cubic ZrSc$_3$P$_3$ (P2$_1$3), (110)-oriented surface by ML-r²SCAN → work function Φ 3.56 eV
Ge5PdCu4 (C2/m), (30-1) surface by ML-r²SCAN → work function Φ 4.63 eV
V2Ni9Cu (P4/mmm), (212) surface by ML-r²SCAN → work function Φ 4.91 eV
monoclinic Pt$_5$Ta$_3$ (C2/c), (100)-oriented surface by ML-r²SCAN → work function Φ 4.75 eV